Estimated by a model fitted to DFT

{"compound": "Pbcn Mo2C(111) on P63mc CdS(11-20)", "method": "ML-predicted r²SCAN+rVV10", "remark": "this method failed a lab check: work of separation", "work of separation per unit area [J/m2]": 2}
{"compound": "cubic TiC(100)/calcium ferrite-type SrIn2O4(001) interface", "method": "ML-predicted r²SCAN+rVV10", "remark": "this method failed a lab check: work of separation", "work of separation per unit area [J/m2]": 1.36}
{"compound": "P63/mmc Nb4AlC3(0001) on Pa-3 SrN2O6(111)", "method": "ML-predicted r²SCAN+rVV10", "remark": "this method failed a lab check: work of separation", "work of separation per unit area [J/m2]": 4.27}
{"compound": "hexagonal Co(0001)/tetragonal TiGa3(101) interface", "method": "ML-predicted r²SCAN+rVV10", "work of separation per unit area [J/m2]": 3.51}
{"compound": "Pm-3m TiIr3(100) on I4/m Ba2CaWO6(001)", "method": "ML-predicted r²SCAN+rVV10", "remark": "this method failed a lab check: work of separation", "work of separation per unit area [J/m2]": 2.07}
{"compound": "CrB-type TaB(010)/zircon-type CaCrO4(110) interface", "method": "ML-predicted r²SCAN+rVV10", "remark": "this method failed a lab check: work of separation", "work of separation per unit area [J/m2]": 2.98}
{"compound": "I4/mcm CuAl2(101) on Pmc21 AlInN2(100) [wurtzite (11-20)]", "method": "ML-predicted r²SCAN+rVV10", "remark": "this method failed a lab check: work of separation", "work of separation per unit area [J/m2]": 2.28}
{"compound": "cubic NiMnSb(110)/face-centered cubic Pt(110) interface", "method": "ML-predicted r²SCAN+rVV10", "work of separation per unit area [J/m2]": 3.86}
{"compound": "Fm-3m Li2O(111) on P-3m1 ZrS2(0001)", "method": "ML-predicted r²SCAN+rVV10", "work of separation per unit area [J/m2]": 0.38}
{"compound": "monoclinic Pt3Si(10-1)/NaCl-type ErAs(100) interface", "method": "ML-predicted r²SCAN+rVV10", "work of separation per unit area [J/m2]": 2.08}
{"compound": "orthorhombic Ti6Ge5(110)/tetragonal FePt(001) interface", "method": "ML-predicted r²SCAN+rVV10", "work of separation per unit area [J/m2]": 4.92}
{"compound": "C11b TaNi2(112)/trigonal Sb2Te(0001) interface", "method": "ML-predicted r²SCAN+rVV10", "work of separation per unit area [J/m2]": 2.55}
{"compound": "cubic Pd13Te3(100)/NaCl-type InTe(100) interface", "method": "ML-predicted r²SCAN+rVV10", "work of separation per unit area [J/m2]": 1.76}
{"compound": "orthorhombic CoB(001)/cubic CeO2(111) interface", "method": "ML-predicted r²SCAN+rVV10", "remark": "this method failed a lab check: work of separation", "work of separation per unit area [J/m2]": 1.84}
{"compound": "Pnma Ni2Ge(001) on Pm-3m TmAu(100)", "method": "ML-predicted r²SCAN+rVV10", "work of separation per unit area [J/m2]": 3.64}
{"compound": "tetragonal W2B(101)/monoclinic MoO2(10-1) interface", "method": "ML-predicted r²SCAN+rVV10", "work of separation per unit area [J/m2]": 3.09}
{"compound": "rhombohedral RbTbS2(10-14)/zircon-type CaCrO4(101) interface", "method": "ML-predicted r²SCAN+rVV10", "work of separation per unit area [J/m2]": 0.62}
{"compound": "cubic BeS(111)B/rhombohedral Ge4As2Te7(0001) interface", "method": "ML-predicted r²SCAN+rVV10", "work of separation per unit area [J/m2]": 0.37}
{"compound": "cubic FeNi3(110)/rhombohedral B(10-11) interface", "method": "ML-predicted r²SCAN+rVV10", "remark": "this method failed a lab check: work of separation", "work of separation per unit area [J/m2]": 4.04}
{"compound": "anatase-structured TiO2(001) with a CuPd(110) overlayer", "method": "ML-predicted r²SCAN+rVV10", "remark": "this method failed a lab check: a work of adhesion's change between two substrates", "interface separation energy [J/m2]": 1.18}
{"compound": "rhombohedral Sb2Te3(0001)/cubic K2PdCl6(111) interface", "method": "ML-predicted r²SCAN+rVV10", "work of separation per unit area [J/m2]": 0.23}
{"compound": "baddeleyite-structured HfO2(−111) with a Zn(0001) overlayer", "method": "ML-predicted r²SCAN+rVV10", "remark": "this method failed a lab check: a work of adhesion's change between two substrates", "interface separation energy [J/m2]": 0.65}
{"compound": "Pm-3m AuZn(111) on Im-3m Li(111)", "method": "ML-predicted r²SCAN+rVV10", "work of separation per unit area [J/m2]": 2.72}
{"compound": "tetragonal Ba3In2O6(001)/orthorhombic SiSe2(110) interface", "method": "ML-predicted r²SCAN+rVV10", "work of separation per unit area [J/m2]": 0.24}